ML-r2SCAN+U predicts that triclinic AgCd$_2$Co$_3$FeO$_{12}$Si (P1) has a hole mass of 6.0 m0.
ML-r2SCAN+U predicts that trigonal O$_6$PdTcTe (P-31c) has a hole mass of 3.6 m0.
ML-r2SCAN predicts that monoclinic H$_2$NaO$_3$PS (P2/m) has a hole mass of 7.1 m0.
ML-r2SCAN+rVV10 predicts that trigonal As$_2$HgS$_9$Sc$_2$Ti (P3) has a hole mass of 1.31 m0.
ML-r2SCAN+U gives orthorhombic Hf$_6$O$_{27}$Pb$_3$W$_2$Y$_4$ (Cmcm) a hole mass of 2.39 m0.
ML-r2SCAN predicts that trigonal IrLaO$_6$Ta (P312) has a hole mass of 4.7 m0.
ML-r2SCAN+U predicts that orthorhombic CaNiO$_9$P$_2$Sb (Pnma) has a hole mass of 6.2 m0.
ML-r2SCAN+rVV10, without spin-orbit coupling, averaged at 300 K, over all directions predicts that tetragonal AuI$_5$K$_2$ (I4mm) has a mean hole effective mass m$_h$* of 0.53 m0.
ML-r2SCAN gives CsThReN4 (P21/m) a hole mass of 5.5 m0.
ML-r2SCAN+U gives tetragonal CuO$_6$SbU (P4$_2$nm) a hole mass of 11.8 m0.
ML-r2SCAN+rVV10 gives rhombohedral BrLaNa$_2$O$_{12}$Sb$_4$ (R-3) a hole mass of 6.4 m0.
ML-r2SCAN+rVV10 gives rhombohedral Br$_{12}$LiO$_5$Sb$_4$Tl$_3$ (R-3m) a hole mass of 1.40 m0.
ML-r2SCAN gives wadeite-type K$_2$O$_9$Si$_3$Sn a hole mass of 3.7 m0.
ML-r2SCAN predicts that triclinic B$_5$OsO$_2$(HSO$_4$)(SO$_4$)$_3$·H$_2$O (P-1) has a hole mass of 15.3 m0.
ML-HSE06 with spin-orbit coupling where it matters, averaged at 300 K, over all directions predicts that monoclinic Be$_2$S$_3$Zn (Cc) has a direction-averaged hole mass from HSE06 of 0.72 m0.
ML-r2SCAN+rVV10 predicts that orthorhombic As$_2$GaSc (Pmc2$_1$) has a hole mass of 0.64 m0.
ML-r2SCAN gives monoclinic La$_2$O$_5$Sm (C2) a hole mass of 4.3 m0.
ML-r2SCAN gives Ba3CaAs2N6 (P-1) a hole mass of 2.75 m0.
ML-r2SCAN predicts that triclinic Ba$_2$Li$_2$S$_3$Se$_3$U (P1) has a hole mass of 1.76 m0.
ML-r2SCAN gives tetragonal Cu$_4$F$_{24}$FeFr$_4$In$_3$ (I-4) a hole mass of 22.2 m0.
ML-r2SCAN+rVV10 predicts that orthorhombic Se$_8$Si$_5$Sn$_7$Te$_4$ (Pmn2$_1$) has a hole mass of 0.33 m0.
ML-r2SCAN+rVV10 predicts that C14H16N2O2 (P21) has a hole mass of 7.4 m0.
ML-r2SCAN+rVV10 predicts that monoclinic BaCuH$_2$O$_6$S (P2$_1$/m) has a hole mass of 10.4 m0.
ML-r2SCAN predicts that SrCu2S2 (Fddd) has a hole mass of 0.86 m0.